Compound	Space group	Functional	Hole mass [m_e]
Be9Nb4V2O24	R3	ML-r²SCAN	6.0
KTlCdI6	P312	ML-r2SCAN+rVV10	2.35
Ba6MgBeI2O7	P42/mmc	ML-r²SCAN	1.54
Cu3(OH)2F4	P21/c	ML-r²SCAN	10.7